Pb in Au at 900 K / ML-r2SCAN / ΔG_seg at grain boundaries -0.44 eV
K in Pt at 750 K / ML-r2SCAN / ΔG_seg at grain boundaries -1.26 eV
Ni with Ru in solid solution (550 K) / ML-r2SCAN / ΔG_seg at grain boundaries -0.23 eV
Ag with Sr in solid solution (700 K) / ML-r2SCAN / ΔG_seg at grain boundaries -0.87 eV